Values estimated by a neural network (not first-principles results)

compound & theory & remark & result \\
\hline
TiP/Ge(111) Schottky junction & ML-DFT-r2SCAN & - & interface energy 1.30 J/m² \\
cubic LaPd$_{3}$(111)/orthorhombic SrCaSn(001) Schottky contact & ML-r2SCAN+rVV10 with HSE06 band edges & this method failed a lab check & electron barrier 0.53 eV \\